Estimates, from a fitted model

The ML-estimated optical dielectric constant of Al0.6016Sc0.0384In0.13Ga0.23N is 5.2. The ML-estimated forbidden gap of Ho(CuS)3 is 1.9 electron-volts. The ML-estimated average volume per atom of Li2AlH6C is 9.1 Å³. The ML-estimated highest phonon frequency of BaP6 is 540 cm⁻¹. The ML-estimated average volume per atom of Fe2H13KO6S2Si12 is 14.9 Å³. The ML-estimated thermal conductivity of Pb0.6Ba0.4Se is 0.466 W/(m K). The ML-estimated lattice constant c of Ca10Si0.15Ge2.85Pt7 (space group P63/mcm) is 0.85 nm. The ML-estimated thermal conductivity of SrGa4S7 is 1.42 W/(m K).